Machine-learning estimates, not calculations

| Formula | Functional | Remark | Result |
|---|---|---|---|
| YCu5(11-21) covered by FeNi3(111) | surrogate r2SCAN+rVV10 | - | interface separation energy 3.57 J/m^2 |
| SnSe2(0001) covered by ThRh3(111) | surrogate r2SCAN+rVV10 | this method failed a lab check: work of separation | interface separation energy 2.36 J/m^2 |
| P4/mmm CoPt(101) on P63mc BeO(10-10) | surrogate r2SCAN+rVV10 | this method failed a lab check: work of separation | interface separation energy 1.59 J/m^2 |
| BaS(100) covered by TiGa3(101) | surrogate r2SCAN+rVV10 | this method failed a lab check: work of separation | interface separation energy 0.77 J/m^2 |
| Sc2C(0001) covered by Au(111) | surrogate r2SCAN+rVV10 | - | interface separation energy 3.47 J/m^2 |
| ScPt(111) covered by Pt(110) | surrogate r2SCAN+rVV10 | - | interface separation energy 5.22 J/m^2 |
| I4/mmm In(110) on P42/mnm ZnF2(110) | surrogate r2SCAN+rVV10 | this method failed a lab check: work of separation | interface separation energy 0.49 J/m^2 |
| Pd2Si(0001) (Fe2P type) covered by Zn(0001) | surrogate r2SCAN+rVV10 | this method has passed no lab check, and failed one on pairs that react | work of interfacial separation per unit area 2.09 J/m^2 |